ML estimates for real and hypothetical materials

When a (0 1 0)-oriented surface of Mg<sub>9</sub>In<sub>14</sub>GeS<sub>32</sub> [Cmm2] (from the bulk band edges) is calculated with ML-r2SCAN+rVV10, the ionization potential (IP) is 6.86 eV.

We ran ML-r2SCAN on Ge in dilute solid solution in Y (yttrium) [P6<sub>3</sub>/mmc] and found that its impurity solution energy relative to its pure element is -1.36 eV.

We ran ML-r2SCAN+rVV10 on amorphous Ge48Se42Te10 (remark: a learned potential made the glass) and found that its Young's modulus E is 28.3 GPa.

When orthorhombic AgCuS(100) grown on tetragonal CuGaS<sub>2</sub>(103) is calculated with ML-r2SCAN+rVV10 with HSE06 band edges, the VBM of the film relative to the substrate is 0.38 eV.